None of the values below was calculated or measured; each is a machine-learned estimate of what the named method would yield. Some random noise has been added.

Next is the vanadium interstitial added to a vacancy with three Bi on neighbouring lattice sites in diamond cubic Si (Fd-3m), where surrogate HSE06 hybrid DFT puts the capture energy (drop in energy on adding one neutral interstitial to the neutral cluster) at 1.30 eV.
For a system consisting of the phosphorus-on-Si substitution at the SiGe(100) face beneath a layer of V3Si (remark: an idealized interface), the surrogate r2SCAN meta-GGA best-site segregation energy (interface minus semiconductor interior) is -2.1 eV.
Checked the surrogate r2SCAN meta-GGA segregation energy (energy change on moving the dopant from inside the semiconductor to its most stable interface site) for a single platinum interstitial at the interface of VRh on Ge(100) (remark: an idealized interface) and got about -1.8 eV.
For a vacancy of N next to interstitial Fe in Si2N2O (Cmc21), the binding energy (positive if they attract) (between neutral defects) at the surrogate HSE06 hybrid DFT level of theory is 4.92 eV.
The table lists the surrogate HSE06 hybrid DFT binding energy (positive if they attract) (between neutral defects) for a Cu–Be defect pair (Cu_i–Be_Si) in zincblende Si0.5Ge0.5 (#216, alloy with ordered site occupancy) as 2.0 eV.
In surrogate HSE06 hybrid DFT, the E_b (energy released on pairing) for neutral defects associated with Sc_Ga–Zn_Ga in alpha-GaN is about 0.4 eV.
System: La(001) on La2O3(0001) with 1.3e15 oxygen atoms per square centimetre where the two meet (remark: this method failed a lab check: a work of adhesion's change between two substrates); functional: surrogate r2SCAN+rVV10; interfacial work of separation (both surfaces relaxed, impurity retained by the one that binds it more strongly): 0.9 J/m².
Based on surrogate HSE06 hybrid DFT, the binding energy (positive if they attract) (between neutral defects) for the (Ta_{Ge} + Fe_{i}) complex in zinc-blende SiGe (ordered arrangement of the alloy atoms) is estimated at 1.2 eV.
The surrogate HSE06 hybrid DFT number for the complex binding energy for neutral pair from neutral constituents (isolated defects minus complex) of the scandium-tungsten pair (Sc_i–W_Al) in AlN (aluminum nitride) is 0.2 eV.
As for the carbon-on-Si substitution at the interface that SiGe(100) forms with La5Si3 (remark: an idealized interface), the segregation energy (final minus initial energy as the dopant leaves the semiconductor interior for the best interface site) with surrogate r2SCAN meta-GGA comes out at -1.2 eV.
When a defect pair of a carbon substitutional and a gold substitutional (C_Si–Au_Si) in Si is treated with surrogate HSE06 hybrid DFT, the pairing energy for neutral pair from neutral constituents (positive means attraction) is 0.6 eV.
What does surrogate HSE06 hybrid DFT give for the binding energy (positive if they attract) (between neutral defects) of the Zn–W complex ($\mathrm{Zn_{i}}$–$\mathrm{W_{i}}$) in CuAu-type In$_{0.5}$Ga$_{0.5}$As (alloy with ordered site occupancy)? 0.8 eV.
For the Mo(110)/LaAlO3(10-10) boundary decorated with 0.95 ML of hydrogen (remark: not checked against measurements), the work of adhesion (energy per area to part the interface into relaxed surfaces, leaving the impurity where the energy is lower) expected from surrogate r2SCAN meta-GGA is 0.5 J/m².
The predicted pairing energy for neutral pair from neutral constituents (isolated defects minus complex) for a pair made of a Pd interstitial and a Bi-for-Si substitution in zincblende SiGe (an ordered alloy), using surrogate HSE06 hybrid DFT, is 0.0 eV.
Density functional theory with surrogate HSE06 hybrid DFT puts the trap binding energy (last interstitial only, all species neutral, positive if trapped) for the complex formed when an interstitial tungsten atom joins a monovacancy with four C substituted in its first shell in diamond-cubic Ge at about 4.8 eV.
